Estimates, from a fitted model

For each compound: ML-estimated bulk modulus [GPa]; ML-estimated total thermal conductivity [W/m·K]
B0.9C0.1N0.67 is 210, 68
NaSr4N5 is 52, 2.18
TeN2 is 23, 7.3
TiCoGe is 170, 4.34
Zr2N is 160, 27.8
PdAu2C4N4 is 20, 3.13
LaCrAs3 is 100, 5.1
Ni3W3C is 330, 10.9
Fe0.45Co0.55 is 180, 130
Mn0.9Rh0.1As0.968 is 54, 4.87
Sr2.94Ba0.06MoSe6 is 36, 0.74
Mg2CeGe2 is 63, 2.53
tetragonal MgP2Sn (space group I-42d, #122) is 63, 8.0
BaP is 37, 1.77
SnBiIO2 is 51, 1.02
Tl3As11 is 28, 1.10